| Compound | Symmetry | Theory | Remark | Result |
|---|---|---|---|---|
| amorphous SiO2/HfO2 with an oxide layer of 75% Rb and 25% W | - | ML-r2SCAN | a learned potential made the glass; this method failed a lab check; the HfO2 is largely crystalline | shift in threshold voltage -1.63 V |
| barium copper aluminum nitride Ba$_{2}$CuAlN$_{3}$ | C2/m | ML-r2SCAN | - | predicted energy gap 0.1 eV |